# Values estimated by a neural network for possibly hypothetical materials (not first-principles results)

Calculations on H2KO4V in Fdd2 with ML-r²SCAN yield an elastic shear modulus of 12.0 GPa.
Calculations on F on Se's site in BiIrSe in P213 with ML-DD-RSH-CAM (remark: further charges may be stable) yield a trap level Et − Ev (+1/0) of 0.98 eV.
With ML-r²SCAN, we obtain for the (31-2) surface of BaCa6Mg2 in C2/m a work function Φ of 2.87 eV.
With ML-r²SCAN, we obtain for an Au4Mg3Sb3(11-23) slab in P3m1 a surface energy of 0.63 J/m^2.